Estimates from a network trained on simulations for real and hypothetical materials:

Compound	Space group	Theory	Result
CaSnSiCrO6	I41/a, tetragonal	ML-r2SCAN+U	valence band DOS mass 17.3 m0
Ba3Zn10Ni5	Cmmm, orthorhombic	ML-r2SCAN+rVV10	resistivity–mean free path product along the worst axis 34.8 ×10⁻¹⁶ Ω m²